ML-HSE06 gives the Zr-Mn-In compound Zr3Mn2In [P4/mmm, tetragonal] a predicted band-gap energy of 0.00 eV. ML-DD-r²SCANH gives Na4Sr3Si2N6 [C2/m] a predicted band-gap energy of 3.09 eV. ML-DD-RSH-CAM with spin-orbit coupling gives the barium silver zirconium sulfide BaAg2ZrS4 [I222, orthorhombic] a predicted band-gap energy of 1.95 eV. ML-DD-RSH-CAM with spin-orbit coupling gives the magnesium cadmium sulfide MgCd3S4 [P-43m, cubic] a predicted band-gap energy of 3.39 eV. ML-G0W0 with spin-orbit coupling predicts that ZnGe2P2 [C2] has a predicted band-gap energy of 1.28 eV. ML-HSE06 gives the silver tin selenide Ag3Sn4Se8 [C2/m, monoclinic] a predicted band-gap energy of 0.00 eV. ML-HSE06 predicts that the strontium ruthenium rhenium oxide Sr24Ru5ReO36 [P-3, trigonal] has a predicted band-gap energy of 1.34 eV. ML-HSE06 gives Ba2(BO3)Cl [P-3m1, trigonal] a predicted band-gap energy of 5.12 eV.